Estimated by a model fitted to DFT

compound; theory; work of separation [J/m²]
platinum(II) sulfide (101) [P42/mmc]/boron arsenide (110) [F-43m]; ML-r²SCAN+rVV10; 1.58